Surrogate-model predictions

Task: estimate the ML-predicted r2SCAN result for migration of the I interstitial in gallium(III) nitride (q=+1).
Answer: migration barrier 1.22 eV

Task: estimate the ML-r2SCAN result for migration of the vanadium interstitial in gallium antimonide (q=+1).
Answer: migration barrier 0.71 eV

Task: estimate the ML-estimated HSE06 result for C on O's site next to N on O's site in wurtzite ZnO (space group P63mc).
Answer: pairing energy (Fermi energy at the conduction band edge, positive means attraction) -0.04 eV

Q: What does surrogate HSE06 give for C on Al's site next to Sb on Al's site in α-Al2O3 (space group R-3c)?
A: The pairing energy (neutral pair from neutral constituents, positive means attraction) is 2.02 eV.

Q: What does surrogate HSE06 give for the complex formed by a Si-on-O substitution and a missing O atom ($\mathrm{Si_{O}}$–$\mathrm{v_{O}}$) in monoclinic hafnia?
A: The pairing energy (Fermi energy at mid-gap, positive means attraction) is 1.59 eV.

Task: estimate the ML-HSE06 result for Be on Zr's site next to Te on O's site in monoclinic ZrO2 (space group P21/c).
Answer: pairing energy ($\mathrm{Be_{Zr}}^{0}$ + $\mathrm{Te_{O}}^{2+}$ -> ($\mathrm{Be_{Zr}}$–$\mathrm{Te_{O}}$)$^{2+}$, positive means attraction) 4.66 eV

Task: estimate the ML-estimated HSE06 result for the complex formed by a F-on-O substitution and an interstitial Ni atom ($\mathrm{F_{O}}$–$\mathrm{Ni_{i}}$) in magnesia (remark: shallow levels aren't counted).
Answer: acceptor ionization energy (0/1−) 6.43 eV

Q: What does surrogate HSE06 give for the complex formed by a Re-on-Si substitution and an interstitial Li atom ($\mathrm{Re_{Si}}$–$\mathrm{Li_{i}}$) in quartz (silicon dioxide) (space group P3$_2$21)?
A: The pairing energy ($\mathrm{Re_{Si}}^{0}$ + $\mathrm{Li_{i}}^{1+}$ -> ($\mathrm{Re_{Si}}$–$\mathrm{Li_{i}}$)$^{1+}$, positive means attraction) is 0.32 eV.